According to ML-DFT-HSE06, N on Se's site in Cd2ZnSe2S in Cmc21 (remark: further charges may be stable) has an acceptor ionization energy (1-/0) of 0.28 eV. According to ML-DFT-r2SCAN, W3O5 in P-1 has a Drude plasma frequency of 1.21 eV. At the ML-DFT-r2SCAN level, a (001)-oriented surface of Al5 In1 Mn4 in P4/nmm shows a work function of 4.20 eV. At the ML-DFT-HSE06 level, As4 Ba3 P2 Ra3 in P-62m shows a clamped-ion dielectric permittivity ε(∞) of 6.75. According to ML-DFT-r2SCAN, the (114) surface of Cu3AsTe4 in I-42m has a work function of 5.06 eV. According to ML-r2SCAN on a learned potential's paths, migration of the selenium vacancy in Hf1 Se4 Zr1 in P-1 (ion charge: -2, path: the easiest) has a diffusion energy barrier of 1.64 eV. At the ML-r2SCAN+rVV10 with HSE06 band edges level, I4/mmm In(110) on Cmc21 Ge2ON2(110) (remark: this method failed a lab check) shows a Schottky barrier Φn of 1.66 eV. According to ML-DFT-r2SCAN, a (11-20)-oriented surface of Mn2 Rh1 in P63/mmc has a surface energy γ of 1.88 J/m^2. According to ML-r2SCAN+rVV10, a-Te0.46Hf0.42In0.12O1.94 (remark: a learned potential made the glass) has a formation energy relative to the pure elements of -2.31 eV per atom. At the ML-DFT-HSE06 level, Ba8Ac4Ta3NbN16 in Pmn21 shows an estimated VBM–CBM gap of 2.37 eV. According to ML-r2SCAN+rVV10, amorphous Si79N21 oxide (remark: a learned potential made the glass) has a Young's modulus E of 69 GPa. At the ML-DFT-HSE06 level, tantalum substituting for titanium in cubic Zn2Ti3O8 (remark: further charges may be stable) shows a transition level ε(0/1+) measured from the VBM of 4.13 eV.